These calculated values have been blurred a little, so none is exact.

The entry for V_Ga–Mg_Ga in beta-gallium oxide (remark: Mg_Ga–v_Ga(+1) can rearrange into a lower defect; the host may rearrange around Mg_Ga–v_Ga(+1); Mg_Ga–v_Ga(0) can rearrange into a lower defect; Mg_Ga–v_Ga can rearrange into a lower defect) records the approximate hybrid DFT (HSE06) metastable donor ionization energy (0/+) as 2.67 eV.
Note that the approximate hybrid DFT (HSE06) metastable E_CBM - E(3-/2-) for Hf on Si's site next to O on N's site in beta-Si3N4 (P63/m) is 2.13 eV.
We consider C_O–C_Al in sapphire (alumina) (remark: a level of C_Al–C_O may be missing), for which the approximate hybrid DFT (HSE06) metastable E_CBM - E(+/2+) is about 5.57 eV.
For F on O's site next to Si on Sc's site in cubic Sc2O3 (Ia-3), we find the approximate hybrid DFT (HSE06) metastable donor ionization energy (0/+) to be 1.34 eV.
The value we adopt for the approximate hybrid DFT (HSE06) metastable E_CBM - E(-/0) of H_i–Al_Hf in ordered Hf0.5Zr0.5O2 (Pc, an ordered alloy) is 0.26 eV.
The approximate hybrid DFT (HSE06) result for the metastable E_CBM - E(6+/7+) of S_O–Lu_Hf in monoclinic hafnium oxide (P2_1/c) (remark: Lu_Hf–S_O(+7) may not be converged; a level of Lu_Hf–S_O may be missing) is about 4.45 eV.
